Machine-learning estimates, not calculations

C (space group No. 227), Cd–vacancy pair moving on the C sublattice, diamond-cubic, charge state -2
functional: ML-estimated r2SCAN meta-GGA
migration barrier: 9.32 eV

Si3N4 (space group No. 176), Hf diffusing interstitially, β-phase, charge state +1
functional: surrogate r2SCAN meta-GGA
migration barrier: 0.96 eV

SiC (space group No. 216), Nb diffusing interstitially, 3C, charge state 0
functional: ML-estimated r2SCAN meta-GGA
migration barrier: 1.71 eV

CaF2 (space group No. 225), Cr diffusing interstitially, fluorite-type, charge state +2
functional: surrogate r2SCAN meta-GGA
migration barrier: 1.89 eV

AlN, Fe diffusing interstitially, charge state +1
functional: estimated r2SCAN meta-GGA
migration barrier: 1.3 eV

TiC (space group Fm-3m), Cr migration by the vacancy mechanism, rock-salt, on Ti's site, paired with a vacancy of Ti
functional: ML-predicted r2SCAN meta-GGA
migration barrier: 4.74 eV

ZrO2 (space group No. 14), Fe–vacancy pair moving on the Zr sublattice, monoclinic, charge state -3
functional: ML-r2SCAN meta-GGA
migration barrier: 2.71 eV

HfO2 (space group Pca21), Te migration by the vacancy mechanism, polar orthorhombic, on O's site, paired with a vacancy of O, charge +2
functional: surrogate r2SCAN meta-GGA
migration barrier: 2.4 eV

SiO2 (space group No. 154), P diffusing interstitially, α-quartz, charge state +5
functional: ML-r2SCAN meta-GGA
migration barrier: 1.93 eV

ZnS (space group F-43m), Sn migration by the vacancy mechanism, zinc-blende, on Zn's site, paired with a vacancy of Zn, charge 0
functional: ML-predicted r2SCAN meta-GGA
migration barrier: 1.65 eV

GaP, Co diffusing interstitially, charge state +2
functional: estimated r2SCAN meta-GGA
migration barrier: 0.65 eV

TiSi2 (space group No. 70), W–vacancy pair moving on the Si sublattice, C54
functional: surrogate r2SCAN meta-GGA
migration barrier: 1.87 eV

GaAs, Ba diffusing interstitially, charge state +2
functional: estimated HSE06 hybrid DFT
migration barrier: 1.35 eV

Co (space group P63/mmc), Y migration by the vacancy mechanism, hcp, on Co's site, paired with a vacancy of Co
functional: surrogate r2SCAN meta-GGA
migration barrier: 1.3 eV

GeO2 (space group No. 136), N diffusing interstitially, rutile, charge state +3
functional: surrogate HSE06 hybrid DFT
migration barrier: 1.21 eV

ZnSe, Nb diffusing interstitially, charge state +2
functional: ML-predicted r2SCAN meta-GGA
migration barrier: 1.35 eV

NiSi (space group No. 62), S–vacancy pair moving on the Ni sublattice, orthorhombic
functional: estimated r2SCAN meta-GGA
migration barrier: 2.22 eV

BN (space group P63/mmc), Cl migration by the vacancy mechanism, hexagonal, on N's site, paired with a vacancy of N, charge +3
functional: ML-predicted r2SCAN meta-GGA
migration barrier: 5.16 eV

Y2O3 (space group No. 206), Ge diffusing interstitially, bixbyite, charge state -2
functional: estimated HSE06 hybrid DFT
migration barrier: 1.37 eV

TiO2 (space group I41/amd), P migration by the interstitial mechanism, anatase, charge +3
functional: ML-predicted r2SCAN meta-GGA
migration barrier: 1.68 eV

Si, Sb–vacancy pair moving on the Si sublattice, charge state 0
functional: surrogate r2SCAN meta-GGA
migration barrier: 1.29 eV

LiTaO3 (space group R3c), Sb migration by the interstitial mechanism, rhombohedral, charge +3
functional: ML-predicted r2SCAN meta-GGA
migration barrier: 1.96 eV

MgO, Br–vacancy pair moving on the O sublattice, charge state +3
functional: surrogate r2SCAN meta-GGA
migration barrier: 2.65 eV

In2O3 (space group No. 206), Si diffusing interstitially, bixbyite, charge state 0
functional: surrogate r2SCAN meta-GGA
migration barrier: 1.47 eV